Surrogate-model predictions

Crystal & Theory & Remark & Work of separation [J/m²] \\
\hline
α-Th (100)/cubic SrF₂ (111) stack & ML-r2SCAN+rVV10 & this method failed a lab check: work of separation & 0.68 \\